{"formula": "LiSrTeI", "sg": "R3̄m", "xc": "ML-HSE06", "predicted E_gap [eV]": 3.54}
{"formula": "ZnSiP2", "sg": "I-42d", "case": "(101) surface, from the bulk band edges", "xc": "ML-HSE06", "ionisation energy [eV]": 5.39}
{"formula": "Ta₃Ni₁₄Ru₇W₁₃", "sg": "Cm", "xc": "ML-r2SCAN+rVV10", "compression modulus [GPa]": 300}
{"formula": "amorphous Hf65Zr18Ta10Al7 oxide", "xc": "ML-r2SCAN+rVV10", "remark": "a learned potential made the glass", "per-atom formation energy [eV per atom]": -3.61}
{"formula": "junction between InGaAs (81.25% In) and GaP, (001) orientation, at the in-plane lattice constant of InP", "xc": "ML-HSE06+SOC", "remark": "this method failed a lab check", "conduction band offset ΔEc (positive if lower in In₀.₈₁₂₅Ga₀.₁₈₇₅As) [eV]": 0.47}
{"formula": "TiTe₂/1L-WSSe (S side down) junction", "xc": "ML-r2SCAN+rVV10 with HSE06 band edges", "remark": "this method failed a lab check", "n-type barrier height [eV]": 0.96}
{"formula": "amorphous As23Si15Sb13Se49", "xc": "an ML model of a learned potential", "mass density [g cm⁻³]": 4.07}
{"formula": "LiCoPdO₄", "sg": "Imma", "xc": "ML-r2SCAN+U", "ΔEf [eV per atom]": -1.25}
{"formula": "crystalline Ti3SrN4 on amorphous HfO2", "xc": "ML-r²SCAN", "remark": "a learned potential made the glass; this method failed a lab check", "effective work function [eV]": 3.55}
{"formula": "Ca7Y6Cr2O19", "sg": "C2/m", "case": "O vacancy", "xc": "ML-HSE06", "remark": "further charges may be stable", "E(+/0) - E_VBM [eV]": 3.06}
{"formula": "MgFeRhPt", "sg": "F-43m", "case": "(210) surface", "xc": "ML-r²SCAN", "surface energy σ [J m-2]": 1.86}
{"formula": "SrY2O4", "sg": "Fd-3m", "case": "temperature: 300", "xc": "ML-r²SCAN", "directionally averaged lattice thermal conductivity κl at 300 K for a monoisotopic composition (Peierls–Boltzmann equation, r2SCAN) [W/mK]": 13.6}
{"formula": "glassy Ga₂₉.₆Al₆.₈Y₅.₉O₄₆.₂N₁₁.₅", "xc": "an ML model of a learned potential", "mass density [g cm⁻³]": 4.31}
{"formula": "La3SiN4F", "sg": "Pnma", "case": "(011) surface, from the bulk band edges", "xc": "ML-HSE06", "ionisation energy [eV]": 3.20}
{"formula": "Rb2Cs2OAt2", "sg": "I4/mmm", "xc": "ML-r2SCAN+rVV10", "effective hole mass [m_e]": 2.21}
{"formula": "Y₄Ga₃Fe₃₃", "sg": "Pm", "xc": "ML-r²SCAN", "compression modulus [GPa]": 125}
{"formula": "amorphous Lu0.5Si0.5O0.7N0.7 on GaN", "xc": "ML-r2SCAN with hybrid band edges", "remark": "a learned potential made the glass; this method failed a lab check", "conduction band offset ΔEc (positive if lower in GaN) [eV]": 1.81}
{"formula": "junction between In₀.₅Al₀.₀₆₂₅Ga₀.₄₃₇₅As and AlAsSb (37.5% Sb), (001) orientation, at the in-plane lattice constant of In₀.₂₅Al₀.₇₅As", "xc": "ML-HSE06+SOC", "remark": "this method failed a lab check", "valence band offset ΔEv (positive if lower in AlAs₀.₆₂₅Sb₀.₃₇₅) [eV]": 0.03}
{"formula": "Nb₂CS₂/1L-ZrS₃ junction", "xc": "ML-r2SCAN+rVV10", "unrelaxed interfacial cleavage energy [J m-2]": 0.29}
{"formula": "LaNi₃ deposited on InGaP₂ (110)", "xc": "ML-r2SCAN with HSE06 band edges", "remark": "this method failed a lab check", "n-type barrier height [eV]": 0.72}
{"formula": "La₂PdSe₃", "sg": "C2/c", "xc": "ML-r2SCAN+rVV10", "remark": "without LO-TO splitting", "ω_max(Γ) [cm^-1]": 212}
{"formula": "glassy Hf₂₂.₆Sc₁₇O₃₉.₉N₂₀.₅", "xc": "ML-r²SCAN", "remark": "a learned potential made the glass", "εs": 23.3}
{"formula": "Cs₃Na₂CuAs₂", "sg": "P6₃/mmc", "case": "at 300 K", "xc": "ML-r2SCAN+rVV10", "lattice contribution to thermal conductivity in the isotopically pure limit [W/mK]": 0.71}
{"formula": "Cu3Au(111) on Y2SiO5(−111) (X2 oxyorthosilicate structure)", "xc": "ML-r2SCAN+rVV10 with HSE06 band edges", "n-type barrier height [eV]": 3.21}